Properties predicted by machine learning for real and hypothetical materials (not first-principles results)

crystal  method  remark  effective work function (EWF) [eV]
Mg in contact with a-Al2O3, interfacial oxygen 4.5 nm⁻²  ML-r²SCAN  a learned potential made the glass; this method failed a lab check  3.2
crystalline Ti3ZrN4 in contact with a-HfSiO4  ML-r²SCAN  a learned potential made the glass; this method failed a lab check  3.8
Bi3Pd in contact with a-ZrO2  ML-r²SCAN  a learned potential made the glass; this method failed a lab check  4.4
crystalline NbC in contact with a-SiO2  ML-r²SCAN  a learned potential made the glass; this method failed a lab check  4.1
Ta3Pt in contact with a-Al2O3  ML-r²SCAN  a learned potential made the glass; this method failed a lab check  4.0
Sb3Pd in contact with a-HfO2  ML-r²SCAN  a learned potential made the glass; this method failed a lab check  4.7
NiPb in contact with a-ZrO2, interfacial oxygen 7 nm⁻²  ML-r²SCAN  a learned potential made the glass; this method failed a lab check  4.8
InSi on amorphous HfO2  ML-r²SCAN  a learned potential made the glass; this method failed a lab check  3.9
Tc3Au in contact with a-HfSiO4  ML-r²SCAN  a learned potential made the glass; this method failed a lab check  4.6
crystalline Mo3Sn in contact with a-HfO2, interfacial oxygen 7 nm⁻²  ML-r²SCAN  a learned potential made the glass; this method failed a lab check  4.6
CuCd in contact with a-ZrO2  ML-r²SCAN  a learned potential made the glass; this method failed a lab check  3.9
Ta3Ni in contact with a-HfO2  ML-r²SCAN  a learned potential made the glass; this method failed a lab check  3.8